Machine-learning estimates for materials that may not exist (not first-principles results).

We ran ML-hybrid DFT (HSE06) on Ge24Se15S5O4 (space group R-3m) and found that its estimated E_gap is 0.7 eV.

When Rb2LiSnOF5 (space group #107) is calculated with ML-hybrid DFT (HSE06), the estimated E_gap is 4.9 eV.

When As2HgZnCl4 (space group #176) is calculated with ML-hybrid DFT (HSE06), the estimated E_gap is 2.9 eV.

When AgZnCr4S8 (space group #216) is calculated with ML-hybrid DFT (HSE06), the estimated E_gap is 0.0 eV.

We ran ML-hybrid DFT (HSE06) on KSrCaYTe4 (space group Imma) and found that its estimated E_gap is 2.0 eV.

When UMg2MnO6 (space group Cmcm) is calculated with ML-hybrid DFT (HSE06), the estimated E_gap is 2.2 eV.

We ran ML-hybrid DFT (HSE06) on WSb3(PO4)6 (space group #146) and found that its estimated E_gap is 1.1 eV.

We ran ML-hybrid DFT (HSE06) on ThSb8N18 (space group #15) and found that its estimated E_gap is 1.3 eV.

When C3H10Cl3HgN (space group #14) is calculated with ML-hybrid DFT (HSE06), the estimated E_gap is 4.1 eV.

When RbTlHgBr4 (space group #11) is calculated with ML-hybrid DFT (HSE06), the estimated E_gap is 3.4 eV.

When CuHgAs4O12 (space group R3m) is calculated with ML-hybrid DFT (HSE06), the estimated E_gap is 2.9 eV.

When FeSeS (space group #10) is calculated with ML-GW (G0W0 from r2SCAN), the estimated E_gap is 1.0 eV.